Machine-learning estimates, not calculations

monoclinic ZrO2 in P21/c, complex of iron on the zirconium site and niobium on the zirconium site
functional: ML-predicted HSE06
binding energy with the Fermi level at the conduction band's bottom: -0.29 eV

hexagonal La2O3 in P-3m1, nearest-neighbour pair of an extra H atom between lattice sites and the N_i defect
functional: surrogate HSE06
energy lowering upon pairing, H_i(+1) + N_i(+2) → H_i–N_i(+3): -0.01 eV

SiGe, ordered as zinc blende (the real alloy is random), Ca_Ge substitution next to a tin atom occupying a germanium site
functional: ML-predicted HSE06
binding energy (positive if they attract) (between neutral defects): 0.24 eV

β-Si3N4, Ca_Si-Lu_Si pair
functional: ML-predicted HSE06
pair binding energy at total charge -3: -1 eV

hafnon, HfSiO4, Si_Hf-Fe_i pair
functional: ML-predicted HSE06
pair binding energy (Si_Hf(0) + Fe_i(0) → Si_Hf–Fe_i(0)): 1.93 eV

4H-SiC in P63mc, nearest-neighbour configuration of the Ga-on-Si substitution and an interstitial Na atom
functional: estimated HSE06
association energy for Ga_Si(-1) + Na_i(+1) → Ga_Si–Na_i(0): 0.67 eV

bulk 2H-WSe2, complex of the Mo_W substitutional defect and In at a site normally held by W at nearest-neighbour separation
functional: estimated HSE06
fixed-charge binding energy (q = 0): -0.03 eV

crystalline InGaZnO4, with Ga and Zn ordered in rows, single Cd atom replacing In adjacent to a vacancy on the Zn sublattice
functional: ML-predicted HSE06
binding energy of the complex formed via Cd_In(0) + v_Zn(+1) → Cd_In–v_Zn(+1): 0.63 eV

rhombohedral perovskite LaAlO3, Li substituting for La next to a single B atom replacing La
functional: ML-predicted HSE06
binding energy for all-neutral constituents: 1.04 eV

wurtzite ZnO, S on O's site next to interstitial K
functional: ML-estimated HSE06
binding energy (positive if they attract) (S_O(0) + K_i(+1) → S_O–K_i(+1)): 0.09 eV

wurtzite AlN, Fe on Al's site next to Ti on Al's site
functional: surrogate HSE06
neutral complex dissociation energy: 1.01 eV

c-Si, Br_Si-Co_i pair
functional: surrogate HSE06
pair binding energy at total charge +2: 0.15 eV